Estimates, from a fitted model

# ML-estimated Debye temperature θ_D [K]; ML-estimated thermal conductivity [W/mK]; ML-estimated highest optical phonon frequency [cm⁻¹]; ML-estimated polycrystalline bulk modulus [GPa]
Au2AlHf (Fm-3m) 162 22.2 186 160
ScSm2Y0.3V0.7 198 2.78 213 46
PrOsSn 240 4.97 212 100
BiV3 305 5.4 292 140
Pd0.32Rh0.68 422 106 233 240
Nb2Zn2MnH8O12 (Pnma) 437 1.40 2390 80
Co4LaAs12 405 4.24 310 120
BiPt2 183 11.0 166 160
ZrNbMo 292 26.0 280 160
Au0.57Pd0.43Te2 182 1.43 176 50
Fe3Pd5 (Cmmm) 327 60 245 180
NaGe2As2 245 3.53 282 38
Al8Mn4Ca 498 10.2 389 90
Ir2AlSi2 (Fddd) 341 29.7 466 210
SiGeS4 286 3.63 538 26
SnMnLu 247 2.71 207 76
Nd0.95Bi0.05Br3 169 0.55 174 29
Cu2.9Ag0.1BiSe4 196 2.07 212 60
ZnCHg3 128 7.8 458 55
Sr6Zn25S27 315 1.72 359 60
CoSrLa2O5 364 1.88 697 120
Ba2Zn2CoS2O2 273 1.67 541 70
Co6Sr2BaP6 361 18.1 370 80
Bi3RhTi 148 2.74 238 72
Al4Nb5 464 20.2 471 160
PrSi12V4 640 7.5 466 140
GaZn4Tb 330 25.5 240 80
WB4Si0.2 762 40.5 987 270
LuNGe3 298 12.7 477 100
Fe2.8908Co0.0292Ge1.02Te2 213 5.7 292 43
RhLiO 426 13.3 599 140
LiLaSb2 (P4/nmm) 250 15.5 257 54